Estimates, from a fitted model

# ML-estimated mean atomic volume [Å³ per atom]; ML-estimated coefficient of thermal conductivity [W/(m K)]; ML-estimated Debye temperature θ_D [K]; ML-estimated melting point [K]
Cu2SeSO7: 12.2, 1.98, 363, 920
CuSbS: 22, 2.63, 255, 900
Cd3Li4P3ClO12: 12.3, 1.87, 413, 1300
Mn7Sb10Cl8O18: 18.3, 1.48, 244, 980
SnSmLi: 24, 2.59, 284, 1600
Ca3MgSb2O9: 12.0, 3.04, 553, 2100
Br6Ga6NaO8S4: 22, 1.72, 218, 820
Ba1.8Pb0.2NdNi2NbO8: 13.2, 1.80, 394, 1900
H2B6I2FCl: 18.5, 1.98, 192, 570
V3MgRbO9: 15.5, 2.03, 381, 1200
Co2PrBrO4 (#2): 14.6, 2.59, 318, 1600
HgCr6Br14: 27, 0.95, 154, 870
Mg0.99Ag0.01 (#194): 23, 129, 389, 870
NbNd3Se3O4: 18.6, 1.24, 296, 1800
CdSi6PH4NO5: 14.4, 2.86, 382, 930
RbSbSe4: 31, 0.70, 150, 720
RbH4VO8S: 12.2, 1.24, 297, 610
Li2Ce2Tl2ZnGe3: 22, 1.50, 234, 1200
InLiSrO3: 12.8, 2.97, 422, 1800
Be3Gd3Si2S8F7: 16.3, 1.86, 358, 1400
Co2CaB2C (#139): 10.9, 30.4, 553, 1700
Li0.89Fe1.11OHSe: 13.9, 2.45, 280, 980
Cl4GdNaO4 (#18): 20, 1.43, 222, 650
VMn2SbO6 (#14): 11.2, 2.55, 501, 1600
Ce3GeF3: 21, 1.44, 276, 1700
As3SO9 (#9): 13.8, 2.15, 271, 640
Ca3KEu3Si6O20: 13.1, 4.19, 467, 1700
MoSF4: 17.1, 1.35, 189, 410
ZnTmEr2O5: 13.1, 2.36, 387, 2100
NiCaBi2O5: 14.3, 1.64, 278, 1500
Te2WO8: 13.6, 3.14, 324, 1100
Au3Rb3Br8: 34, 0.54, 112, 700